Properties predicted by machine learning:

1. amorphous Ca89Zr7Ni4 oxide: ML-r²SCAN (remark: a learned potential made the glass) static dielectric constant 14
2. melt-quenched amorphous Al-Ti-Zr-O (cation ratio Al:Ti:Zr = 55:32:13): ML-r²SCAN (remark: a learned potential made the glass) static dielectric constant 16
3. melt-quenched amorphous germanium-antimony-tellurium-sulfur (21 at.% Ge, 12 at.% Sb, 16 at.% Te and 51 at.% S): ML-r²SCAN (remark: a learned potential made the glass) static dielectric constant 12
4. melt-quenched amorphous Ti-Zr-Al-O (cation ratio Ti:Zr:Al = 60:31:9): ML-r²SCAN (remark: a learned potential made the glass) static dielectric constant 26
5. melt-quenched amorphous gallium-arsenic-selenium (11 at.% Ga, 48 at.% As and 41 at.% Se): ML-r²SCAN (remark: a learned potential made the glass) static dielectric constant 14
6. amorphous La46N54 at 2.279 g/cm³: ML-r²SCAN (remark: a learned potential made the glass) static dielectric constant 22
7. amorphous Al49P29Ca22 oxide: ML-r²SCAN (remark: a learned potential made the glass) static dielectric constant 7.4
8. melt-quenched amorphous tin-aluminum-tellurium (41 at.% Sn, 31 at.% Al and 28 at.% Te): ML-r²SCAN (remark: a learned potential made the glass) static dielectric constant 22